Calculated results with some random noise added

Sn on the Ga sublattice and a single F atom replacing N on neighbouring sites in wurtzite GaN was studied in approximate HSE06, where its energy gain upon F_N(+2) + Sn_Ga(+1) → F_N–Sn_Ga(+3) equals -1.54 eV. Niobium replacing a hafnium atom paired with an O_i interstitial in monoclinic HfO2 was studied in approximate HSE06, where its stabilization energy of the pair in Nb_Hf(+1) + O_i(-2) → Nb_Hf–O_i(-1) equals 0.33 eV.